C14H18O4 (P21) | ML-DFT (r2SCAN) | optical dielectric constant calculated with r2SCAN: 2.66
ordered Ba0.8Sr0.2Te (I4/mmm) | ML-HSE06, on the structure from r2SCAN+rVV10 | ε∞ (HSE06): 5.27
ScBO3 (C2/c) | ML-DFT (r2SCAN) | optical dielectric constant calculated with r2SCAN: 3.76
Gd2GaAlO6 (P2_1/c) | ML-hybrid DFT (HSE06) | high-frequency dielectric constant ε∞: 4.03
RbSmTe2 (R-3m) | ML-hybrid DFT (HSE06) | high-frequency dielectric constant ε∞: 5.72
Cs3FeI5 (I4/mcm) | ML-hybrid DFT (HSE06) | high-frequency dielectric constant ε∞: 3.29
KNaSe2O7 (P-1) | ML-DFT (r2SCAN) | high-frequency dielectric constant ε∞: 2.48
Ca2MnWO6 (P2_1/c) | ML-r2SCAN+U and HSE06 | high-frequency dielectric constant ε∞: 4.38
NaBaHfVO6 (F-43m) | ML-DFT (r2SCAN) | optical dielectric constant calculated with r2SCAN: 5.97
V3Cr2BrO9 (P4_2/mmc) | ML-hybrid DFT (HSE06) | high-frequency dielectric constant ε∞: 5.96
MgMo3F20 (P21/c) | ML-r2SCAN+U and HSE06 | high-frequency dielectric constant ε∞: 2.26
Mg7Ge9O24 (R3) | ML-DFT (r2SCAN) | optical dielectric constant calculated with r2SCAN: 3.62